Q: What does an ML model of a dielectric-dependent hybrid+SOC give for BiInO$_{3}$/KTaO$_{3}$ on K$_{0.5}$Na$_{0.5}$Ta$_{0.5}$Nb$_{0.5}$O$_{3}$(001) (remark: this method failed a lab check)?
A: The CBM of KTaO$_{3}$ relative to BiInO$_{3}$ is -0.65 eV.

Q: What does an ML model of a dielectric-dependent hybrid+SOC give for SrZrO$_{3}$/Sr$_{0.5}$Ca$_{0.5}$Sn$_{0.25}$Ti$_{0.75}$O$_{3}$ on SrTi$_{0.5}$Ge$_{0.5}$O$_{3}$(001) (remark: this method failed a lab check)?
A: The CBM of Sr$_{0.5}$Ca$_{0.5}$Sn$_{0.25}$Ti$_{0.75}$O$_{3}$ relative to SrZrO$_{3}$ is -1.52 eV.

Q: What does an ML model of a dielectric-dependent hybrid+SOC give for LaAl0.5Sc0.5O3/YLuO3 on BaSn0.25Ti0.75O3(001) (remark: this method failed a lab check)?
A: The CBM of YLuO$_{3}$ relative to LaAl$_{0.5}$Sc$_{0.5}$O$_{3}$ is 0.41 eV.

Q: What does an ML model of a dielectric-dependent hybrid+SOC give for Sr0.5Ca0.5SnO3/NaSbO3 on CaTiO3(001) (remark: this method failed a lab check)?
A: The CBM of NaSbO$_{3}$ relative to Sr$_{0.5}$Ca$_{0.5}$SnO$_{3}$ is -1.63 eV.

Task: estimate the ML model of a dielectric-dependent hybrid+SOC result for Sr0.5Pb0.5ZrO3/Sr0.5Ca0.5HfO3 on PbTiO3(001) (remark: this method failed a lab check).
Answer: CBM of Sr$_{0.5}$Ca$_{0.5}$HfO$_{3}$ relative to Sr$_{0.5}$Pb$_{0.5}$ZrO$_{3}$ 1.06 eV

Task: estimate the ML model of a dielectric-dependent hybrid+SOC result for SrTiO$_{3}$/Ba$_{0.5}$Sr$_{0.5}$HfO$_{3}$ on Sr$_{0.5}$Pb$_{0.5}$ZrO$_{3}$(001) (remark: this method failed a lab check).
Answer: CBM of Ba$_{0.5}$Sr$_{0.5}$HfO$_{3}$ relative to SrTiO$_{3}$ 2.01 eV

Task: estimate the ML model of a dielectric-dependent hybrid+SOC result for Y0.5Bi0.5Al0.75Sc0.25O3/NaNbO3 on SrTiO3(001) (remark: this method failed a lab check).
Answer: CBM of NaNbO$_{3}$ relative to Y$_{0.5}$Bi$_{0.5}$Al$_{0.75}$Sc$_{0.25}$O$_{3}$ -1.53 eV

Q: What does an ML model of a dielectric-dependent hybrid+SOC give for β-(Al$_{0.25}$Ga$_{0.75}$)$_{2}$O$_{3}$/β-Al$_{1.25}$In$_{0.5}$Ga$_{0.25}$O$_{3}$ on β-Ga$_{2}$O$_{3}$(001) (remark: this method failed a lab check)?
A: The CBM of β-Al$_{1.25}$In$_{0.5}$Ga$_{0.25}$O$_{3}$ relative to β-Al$_{0.5}$Ga$_{1.5}$O$_{3}$ is 0.07 eV.

Task: estimate the ML model of a dielectric-dependent hybrid+SOC result for NaTaO$_{3}$/La$_{0.5}$Bi$_{0.5}$AlO$_{3}$ on AgSbO$_{3}$(001) (remark: this method failed a lab check).
Answer: CBM of La$_{0.5}$Bi$_{0.5}$AlO$_{3}$ relative to NaTaO$_{3}$ 0.26 eV

Q: What does an ML model of a dielectric-dependent hybrid+SOC give for β-Al$_{0.25}$In$_{0.25}$Ga$_{1.5}$O$_{3}$/β-(Al$_{0.625}$Ga$_{0.375}$)$_{2}$O$_{3}$ on β-Ga$_{2}$O$_{3}$(001) (remark: this method failed a lab check)?
A: The CBM of β-Al$_{1.25}$Ga$_{0.75}$O$_{3}$ relative to β-Al$_{0.25}$In$_{0.25}$Ga$_{1.5}$O$_{3}$ is 1.08 eV.

Q: What does an ML model of a dielectric-dependent hybrid+SOC give for K$_{0.5}$Na$_{0.5}$Ta$_{0.5}$Nb$_{0.5}$O$_{3}$/CaSn$_{0.5}$Ge$_{0.5}$O$_{3}$ on SrSnO$_{3}$(001) (remark: this method failed a lab check)?
A: The CBM of CaSn$_{0.5}$Ge$_{0.5}$O$_{3}$ relative to K$_{0.5}$Na$_{0.5}$Ta$_{0.5}$Nb$_{0.5}$O$_{3}$ is 0.26 eV.

Task: estimate the ML model of a dielectric-dependent hybrid+SOC result for PbTiO$_{3}$/NaNbO$_{3}$ on BiGaO$_{3}$(001) (remark: this method failed a lab check).
Answer: CBM of NaNbO$_{3}$ relative to PbTiO$_{3}$ -0.22 eV

Task: estimate the ML model of a dielectric-dependent hybrid+SOC result for BaTiO$_{3}$/La$_{0.5}$Y$_{0.5}$ScO$_{3}$ on NaNbO$_{3}$(001) (remark: this method failed a lab check).
Answer: CBM of La$_{0.5}$Y$_{0.5}$ScO$_{3}$ relative to BaTiO$_{3}$ 2.94 eV

Task: estimate the ML model of a dielectric-dependent hybrid+SOC result for Ba$_{0.5}$Sr$_{0.5}$Zr$_{0.25}$Sn$_{0.75}$O$_{3}$/LaScO$_{3}$ on K$_{0.5}$Ag$_{0.5}$NbO$_{3}$(001) (remark: this method failed a lab check).
Answer: CBM of LaScO$_{3}$ relative to Ba$_{0.5}$Sr$_{0.5}$Zr$_{0.25}$Sn$_{0.75}$O$_{3}$ 1.58 eV

Q: What does an ML model of a dielectric-dependent hybrid+SOC give for LaGaO$_{3}$/LaIn$_{0.5}$Lu$_{0.5}$O$_{3}$ on PbSnO$_{3}$(001) (remark: this method failed a lab check)?
A: The CBM of LaIn$_{0.5}$Lu$_{0.5}$O$_{3}$ relative to LaGaO$_{3}$ is 0.98 eV.

Q: What does an ML model of a dielectric-dependent hybrid+SOC give for β-Al$_{0.5}$In$_{0.5}$GaO$_{3}$/β-(Al$_{0.125}$Ga$_{0.875}$)$_{2}$O$_{3}$ on β-Al$_{0.5}$In$_{0.5}$GaO$_{3}$($\bar{2}$01) (remark: this method failed a lab check)?
A: The CBM of β-Al$_{0.25}$Ga$_{1.75}$O$_{3}$ relative to β-Al$_{0.5}$In$_{0.5}$GaO$_{3}$ is -0.10 eV.